Compound; Space group; System; Theory; Remark; Result
amorphous SiO2–HfO2 dielectric stack whose Mg–Lu–O interlayer contains 10.9×10¹⁴ cations per square centimetre (50% Mg and 50% Lu); -; -; ML-r2SCAN; "a learned potential made the glass; this method failed a lab check; the HfO2 is largely crystalline"; ΔVT -0.28 V
Na3PaU2N6; P-62c, hexagonal; neutral V_N, N-rich; ML-r2SCAN; -; formation energy E_f 3.3 eV
a-SiO2/(Mo,P)Ox/a-HfO2 (Mo:P = 75:25 in the interlayer); -; -; ML-r2SCAN; "a learned potential made the glass; this method failed a lab check; the HfO2 is largely crystalline"; ΔVT -0.29 V
Ti; P6_3/mmc, hexagonal; Si as a dilute alloying solute; ML-r2SCAN; -; heat of solution ΔH_sol from the pure element -1.4 eV
C2H5ZnN3O5S (1-12) surface; P-1, triclinic; from the bulk band edges; ML-r²SCAN+rVV10; -; valence band maximum below the vacuum level 7.3 eV
Hf3Hg2C2 (0001) surface; R-3m, rhombohedral; -; ML-r2SCAN; -; E_surf 0.8 J m⁻²
CaSi on c-BN (110); -; -; ML-r²SCAN with HSE06 band edges; this method failed a lab check; n-type barrier height 1.8 eV
melt-quenched amorphous Ga0.2As0.33Te0.47; -; -; ML-r²SCAN with HSE06's shift; "a learned potential made the glass; this method failed a lab check"; predicted Tauc band gap 0.8 eV
Ti2LiSi2; P4/mbm, tetragonal; -; ML-r2SCAN; -; intrinsic resistivity at 300 K 38 uOhm cm
rhombohedral BaTiF6 (10-10) on top of α-Li3N (10-10); -; -; ML-r²SCAN+rVV10 with HSE06 band edges; -; band offset VBM(film) − VBM(substrate) -5.9 eV
Tl3PbCd2F9; P-3m1, trigonal; -; ML-r2SCAN; without LO-TO splitting; highest-frequency Γ mode without LO–TO splitting 431 cm^-1
melt-quenched amorphous silicon strontium oxynitride (Sr/(Si+Sr) = 0.05, N/(N+O) = 0.35); -; -; an ML model of a learned potential; -; mass per unit volume 2.7 g/cm3